ML-r²SCAN predicts that intermetallic La4Ni2Zn3 (space group P2/m) has a density of states at the Fermi level of 0.72 per eV per atom.